Throughout this document, values are a machine-learned model's estimates of what the named functional would produce, not calculations or measurements. Some random noise has been added.

The estimated HSE06 value of the binding energy (positive if they attract) (between neutral defects) for the N–B complex (N_Si–B_Si) in zinc-blende Si0.5Ge0.5 (long-range-ordered alloy) is 0.9 eV.
Estimated HSE06 puts the association energy (neutral pair from neutral constituents, positive = bound) for a ruthenium interstitial adjacent to a zirconium interstitial in Si at about 0.9 eV.
For reference, the estimated HSE06 binding energy (positive if they attract) (between neutral defects) for a vacancy of Ge next to Cr on Si's site in zinc-blende SiGe (F-43m, an ordered alloy) is 2.0 eV.
Checked the estimated HSE06 binding energy (positive if they attract) (between neutral defects) for Ge on Si's site next to interstitial Cr in diamond cubic Si (Fd-3m) and got -0.3 eV.
For the neutral-interstitial binding energy of a vacancy with two Se on neighbouring lattice sites in α-Ge with Ti at an interstitial site attached, estimated HSE06 yields 1.69 eV.
If estimated HSE06 is used for substitutional Nb next to an interstitial F atom in germanium (Ge), the resulting pairing energy (neutral pair from neutral constituents, isolated defects minus complex) is 2.0 eV.
The estimated HSE06 number for the total vacancy-dopant binding energy of the AlNV complex in α-Ge (remark: all defects neutral) is 2.3 eV.
Here the binding energy (positive if they attract) (between neutral defects) for the Pd–N complex (Pd_Ge–N_Ge) in α-Ge is given by estimated HSE06 as about 1.9 eV.
[estimated HSE06] The pairing energy (neutral pair from neutral constituents, positive = bound) for the Au_i-Ca_Si associate in zinc-blende Si0.5Ge0.5 (an ordered alloy) is 2.3 eV.
For a system consisting of interstitial Hf trapped by a complex of one vacancy and four Zn on adjoining lattice sites in Si-I, the estimated HSE06 trap binding energy (last interstitial only, all species neutral, positive if trapped) is about 2.4 eV.
